Calculated results with some random noise added

Calculations on a carbon–titanium defect pair (C(O)–Ti(Hf)) in baddeleyite-type hafnium(IV) oxide with approximate HSE06 yield a (4+/2+) transition level above the valence band of 2.7 eV. Calculations on a zinc–lithium defect pair (Zn(Ga)–Li(i)) in α-gallium mononitride with approximate HSE06 yield a binding energy of the complex for Fermi level in the middle of the gap (positive if bound) of 0.92 eV.